Task: estimate the ML-r2SCAN+rVV10 result for rhombohedral Al2O3(01-12) with a half-Heusler DyNiSb(110) overlayer (remark: this method failed a lab check).
Answer: work of separation 1.22 J/m²

Q: What does ML-DFT (r2SCAN) give for amorphous Ta61Ge28Co11 oxide (remark: a learned potential made the glass)?
A: The static dielectric constant is 13.8.

Task: estimate the ML-HSE06+SOC result for InAs0.4375P0.5625/In0.125Al0.875As0.8125Sb0.1875 on In0.3125Ga0.6875As0.625Sb0.375(001) (remark: this method failed a lab check).
Answer: hole barrier from the first layer into the second -0.08 eV

Q: What does ML-DFT (r2SCAN) give for Rh5PtGe [P4/mmm]?
A: The plasma frequency is 5.42 eV.

Q: What does ML-DFT (r2SCAN) give for NaNiGe2Al4 [No. 187]?
A: The phonon-limited resistivity at 300 K is 15.1 μΩ cm.

Q: What does ML-DFT (r2SCAN) give for SiGe(110) with a Zr3Si2 overlayer?
A: The interface energy is 0.84 J/m².

Q: What does ML-r2SCAN+U give for CoSrF5 [No. 162]?
A: The bulk modulus is 69 GPa.

Q: What does ML-r2SCAN+rVV10 give for C2/c Ba2ZnO3(010) on Pmmn CrSBr(001) (remark: this method failed a lab check)?
A: The work of separation is 0.40 J/m².